Neural-network predictions.

Crystal, Symmetry, Theory, Refractive index at 589 nm (across c)
Ba2KPuO6, I4/m, ML-r2SCAN shifted to the HSE06 gap, 2.09
As2CaSi, No. 122, ML-r2SCAN+rVV10 shifted to the HSE06 gap, 3.58
Al2CoGeO6, R3, ML-r2SCAN+U shifted to the HSE06 gap, 1.87
Au2ORb4, No. 139, ML-r2SCAN shifted to the HSE06 gap, 2.15